Machine-learning estimates, not calculations

1. orthorhombic Y3TaO7(010)/rock-salt KF(100) interface: estimated r²SCAN+rVV10 work of separation 0.61 J/m²
2. L12 NbIr3(111)/monoclinic Pt6Si5(001) interface: estimated r²SCAN+rVV10 work of separation 4.35 J/m²
3. orthorhombic Hf3AlN(001)/cubic BaZrO3(100) interface: estimated r²SCAN+rVV10 (remark: this method failed a lab check: work of separation) work of separation 2.15 J/m²
4. fcc Al(111)/cubic InAs(111)A interface: estimated r²SCAN+rVV10 (remark: this method failed a lab check: work of separation) work of separation 1.07 J/m²
5. hexagonal Nb2GaC(0001)/tetragonal ZrH2(101) interface: estimated r²SCAN+rVV10 work of separation 3.29 J/m²
6. Al(111) on a B-terminated MgB2(0001) substrate: estimated r²SCAN+rVV10 (remark: this method has passed no lab check, and failed one on pairs that react) work of separation 3.74 J/m²
7. tetragonal Sr2Nb5O9(001)/P-AuBr(001) interface: estimated r²SCAN+rVV10 (remark: this method failed a lab check: work of separation) work of separation 0.96 J/m²
8. tetragonal TiSb2(101)/perovskite LaRhO3(100) interface: estimated r²SCAN+rVV10 (remark: this method failed a lab check: work of separation) work of separation 2.39 J/m²
9. P63/mmc Be(0001) on F-43m CuCl(110): estimated r²SCAN+rVV10 (remark: this method failed a lab check: work of separation) work of separation 1.03 J/m²
10. Imm2 Cu2SnTe3(101) on P63mc ZnS(0001)A [4H polytype]: estimated r²SCAN+rVV10 (remark: this method failed a lab check: work of separation) work of separation 0.75 J/m²
11. NiAl(110) on a V-terminated SrVO3(001) substrate: estimated r²SCAN+rVV10 (remark: this method has passed no lab check, and failed one on pairs that react) work of separation 1.49 J/m²
12. P4/mmm CoPt(101) on Pm-3m Sc3InN(100): estimated r²SCAN+rVV10 work of separation 3.57 J/m²